ML estimates for possibly hypothetical materials (not calculations).

an ML model of a dielectric-dependent hybrid with spin–orbit coupling run on junction between PbSn0.5Ti0.5O3 and AgSbO3 grown on BiGaO3(001) (remark: this method failed a lab check) finished: hole barrier from the first layer into the second = 0.25 eV
an ML model of a dielectric-dependent hybrid with spin–orbit coupling run on junction between β-(Al0.375Ga0.625)2O3 and β-(Al0.75Ga0.25)2O3 grown on β-Al0.5Ga1.5O3(001) (remark: this method failed a lab check) finished: hole barrier from the first layer into the second = 0.23 eV
an ML model of a dielectric-dependent hybrid with spin–orbit coupling run on β-Al0.5Ga1.5O3/β-Al1.5In0.5O3 on β-AlIn0.25Ga0.75O3(010) (remark: this method failed a lab check) finished: hole barrier from the first layer into the second = 0.32 eV
an ML model of a dielectric-dependent hybrid with spin–orbit coupling run on junction between Y0.5Bi0.5Al0.5Lu0.5O3 and KTaO3 grown on PbHf0.25Ti0.75O3(001) (remark: this method failed a lab check) finished: hole barrier from the first layer into the second = 1.15 eV
an ML model of a dielectric-dependent hybrid with spin–orbit coupling run on junction between La0.5Bi0.5Al0.5Lu0.5O3 and CaTiO3 grown on KTa0.5Nb0.5O3(001) (remark: this method failed a lab check) finished: hole barrier from the first layer into the second = 0.67 eV
an ML model of a dielectric-dependent hybrid with spin–orbit coupling run on Ba0.5Pb0.5HfO3/SrHfO3 on GdScO3(001) (remark: this method failed a lab check) finished: hole barrier from the first layer into the second = 0.96 eV
an ML model of a dielectric-dependent hybrid with spin–orbit coupling run on Ba0.5Sr0.5TiO3/K0.5Ag0.5TaO3 on NdScO3(001) (remark: this method failed a lab check) finished: hole barrier from the first layer into the second = 0.16 eV
an ML model of a dielectric-dependent hybrid with spin–orbit coupling run on junction between BaHf0.75Ti0.25O3 and PbTi0.25Ge0.75O3 grown on BaTiO3(001) (remark: this method failed a lab check) finished: hole barrier from the first layer into the second = -1.14 eV
an ML model of a dielectric-dependent hybrid with spin–orbit coupling run on junction between β-Al0.75In0.5Ga0.75O3 and β-Al1.5In0.25Ga0.25O3 grown on β-Al0.5In0.5GaO3(001) (remark: this method failed a lab check) finished: hole barrier from the first layer into the second = 0.32 eV
an ML model of a dielectric-dependent hybrid with spin–orbit coupling run on junction between β-(Al0.625Ga0.375)2O3 and β-Ga2O3 grown on β-Al0.25Ga1.75O3(010) (remark: this method failed a lab check) finished: hole barrier from the first layer into the second = -0.06 eV
an ML model of a dielectric-dependent hybrid with spin–orbit coupling run on junction between YSc0.75In0.25O3 and LaScO3 grown on PrScO3(001) (remark: this method failed a lab check) finished: hole barrier from the first layer into the second = -0.02 eV
an ML model of a dielectric-dependent hybrid with spin–orbit coupling run on BaHf0.75Ti0.25O3/KTaO3 on La0.5Bi0.5Al0.25In0.75O3(001) (remark: this method failed a lab check) finished: hole barrier from the first layer into the second = -0.14 eV